Output of a DFT surrogate for possibly hypothetical materials (not simulated directly):

With ML-r2SCAN+U, we obtain for Rb2LiCo2F10 (rubidium lithium cobalt fluoride) (space group C2221) a shear elastic modulus of 15.9 GPa.

With ML-r²SCAN, we obtain for RbNa2AsO4 (space group I-42m) a CBM effective mass of 0.45 mₑ.

Calculations on Sb6GeS10 (space group R-3m) with ML-r2SCAN+rVV10 yield a K_0 of 36.9 GPa.

Calculations on CsBaHo3O6 (space group P6322) with ML-r²SCAN (remark: 4f levels left out) yield a predicted band gap of 3.71 eV.

Calculations on a film of hexagonal Re(0001) on α-Al(110) with ML-r2SCAN+rVV10 (remark: this method failed a lab check) yield a work of interfacial separation of 4.12 J/m^2.

Calculations on the ErPrO3/SiGe3 interface with ML-r2SCAN with hybrid band edges (remark: a learned potential made the glass; this method failed a lab check; 4f levels left out) yield a conduction band discontinuity ΔE_c (positive if higher in ErPrO3) of 2.30 eV.

With ML-r2SCAN+rVV10 and HSE06, we obtain for AlInN4O12F2 (space group P1) a static dielectric constant ε_0 of 4.71.

Calculations on Zr2Ni in contact with Ge(100) with ML-r2SCAN with HSE06 band edges (remark: this method failed a lab check) yield a Schottky barrier to the conduction band of 0.45 eV.

Calculations on hydrogen at an interstitial site in ordered Ge0.125Si0.875 (space group P-43m) with an ML model of the study of a defect (r2SCAN, against HSE06's band edges) (remark: further charges may be stable) yield a defect formation energy for a midgap Fermi level, minimized over the allowed atomic chemical potentials of 2.05 eV.

Calculations on the (11-2) surface plane of AgAsS3 (space group Cm) with ML-r2SCAN+rVV10 yield a specific surface energy of 0.29 J/m^2.

Calculations on In8Sn2Ir2PtAu2 (space group Immm) with ML-r²SCAN yield a K_0 of 93 GPa.

With ML-r2SCAN+U, we obtain for YMnBO5 (space group C2/c) a m_h* of 2.71 mₑ.

Calculations on CdSiS3 (space group P4/mmm) with ML-r2SCAN+D4 yield a shear elastic modulus of 14.9 GPa.

With ML-r²SCAN, we obtain for Ca2LuBiO6 (space group P21/c) (remark: without LO-TO splitting) a top zone-centre optical mode of 664 cm⁻¹.

Calculations on As2O3F4 (space group Cmcm) with ML-GW (G0W0 from r2SCAN) yield a predicted band gap of 6.30 eV.

Calculations on Co on Sc's site in ScGaTe3 (space group Cmc21) with an ML model of the study of a defect (r2SCAN+rVV10, against HSE06's band edges) (remark: further charges may be stable) yield a defect formation energy for a midgap Fermi level, minimized over the allowed atomic chemical potentials of 0.89 eV.